# A fitted model's guesses for materials that may not exist

[ML-r2SCAN] CaCr9Ge2 (space group No. 84), (120) facet: surface energy = 1.56 J/m2
[ML-r2SCAN] ScRh5In4 (space group No. 12): resistivity at 300 K = 12.3 μΩ cm
[ML-r2SCAN] MgAlFe4C4N2 (space group Amm2): shear modulus = 101 GPa
[ML-r2SCAN] YSe/AlGaN2(0001) contact: interface energy = 0.46 J/m²
[ML-r2SCAN] Pd5CuHg3 (space group No. 12): formation energy = -0.17 eV/atom
[ML-r2SCAN] Hf4Bi3Te (space group No. 187): formation energy = -0.29 eV/atom
[ML-HSE06] amorphous Ga0.01Ge0.27Si0.11Se0.61 (remark: a learned potential made the glass): predicted gap without tail states = 2.30 eV
[ML-r2SCAN+rVV10] amorphous Nb0.62Ti0.38O2.31 (remark: a learned potential made the glass): Young's modulus = 84 GPa
[ML-HSE06] Gd2HgSe4 (space group P-3m1): predicted band gap = 1.85 eV
[ML-r2SCAN] Al6In4Ge6Pd3Rh (space group No. 107): bulk modulus = 91 GPa
[ML-r2SCAN] AgAlSiO4 (space group No. 161): electron effective mass = 0.56 m_e
[ML-r2SCAN] CsKLaAg2P3S10 (space group No. 2): hole mass = 2.69 m_e